Predictions of a model fitted to DFT for known or invented materials.

compound; space group; functional; electron mass (in the ab plane) [m_e]
Ba3SnUS6; No. 167; ML-r²SCAN+rVV10; 18.5
GdSbO3; No. 160; ML-DFT (r2SCAN); 0.67
CeGdCa2As2O2; No. 99; ML-DFT (r2SCAN); 0.59
MgAl2Se4; No. 166; ML-r²SCAN+rVV10; 0.193
V3SeI2Br5; No. 167; ML-r²SCAN+U+rVV10; 8.2
RbTl2InCl6; No. 148; ML-r²SCAN+rVV10; 1.35
Sr3GeCl8; I4/mmm; ML-r²SCAN+rVV10; 0.71
PbZnMnF6; P312; ML-r²SCAN+U; 0.60
Sr4CaS5; I4/mmm; ML-r²SCAN+rVV10; 0.41
Pr2FePbI2O12; P312; ML-DFT (r2SCAN); 2.69
SrCe2Se2F4; No. 139; ML-DFT (r2SCAN); 0.72
SiAs2S6; R3; ML-r²SCAN+rVV10; 0.39
PdSnRhO6; P42nm; ML-DFT (r2SCAN); 7.3
K5Co2S4Br; No. 107; ML-DFT (r2SCAN); 9.7
InCrCl2F; No. 123; ML-r²SCAN+U; 0.51
SnMgTe2; No. 166; ML-r²SCAN+rVV10; 0.223